Values estimated by a neural network for materials that may not exist (not calculations):

## Pd2UNaKSe4 (space group C2/m)
ML-r²SCAN+rVV10 results
ΔH_f: -1.08 eV atom⁻¹

## In7V2Lu2 (space group I-4m2)
ML-GGA-PBEsol results
ΔH_f: -0.17 eV atom⁻¹

## CoNdSb (space group P4/nmm)
ML-r²SCAN results
ΔH_f: -0.69 eV atom⁻¹

## BiTi2Lu2LaSr2O12 (space group Imm2)
ML-r²SCAN results
ΔH_f: -3.30 eV atom⁻¹

## Rh7Sn16Ag12Ni4Zr (space group P-4m2)
ML-r²SCAN results
ΔH_f: -0.18 eV atom⁻¹

## AgRbPS3 (space group P1)
ML-r²SCAN results
ΔH_f: -0.71 eV atom⁻¹

## PtBa2K (space group P-3m1)
ML-r²SCAN results
ΔH_f: -0.49 eV atom⁻¹

## AlCuBaSi2S7 (space group P61)
ML-r²SCANh results
ΔH_f: -1.17 eV atom⁻¹

## Mg5CoSbPd8 (space group Pnma)
ML-r²SCAN results
ΔH_f: -0.57 eV atom⁻¹

## YGaS (space group P4/nmm)
ML-GGA-PBEsol results
ΔH_f: -1.38 eV atom⁻¹

## Pd7Os2Ag3Ga6Sc4 (space group P-6m2)
ML-GGA-PBEsol results
ΔH_f: -0.54 eV atom⁻¹

## YLaNa2O4 (space group P2/m)
ML-r²SCAN results
ΔH_f: -2.94 eV atom⁻¹

## CuPtScHf (space group F-43m)
ML-r²SCAN results
ΔH_f: -0.73 eV atom⁻¹

## NH5VBP2O9 (space group P21/c)
ML-r²SCAN+U results
ΔH_f: -1.94 eV atom⁻¹

## RhCo5Ti6 (space group Immm)
ML-r²SCAN results
ΔH_f: -0.48 eV atom⁻¹

## SnCoBi2O6 (space group R3)
ML-r²SCAN+U+rVV10 results
ΔH_f: -1.51 eV atom⁻¹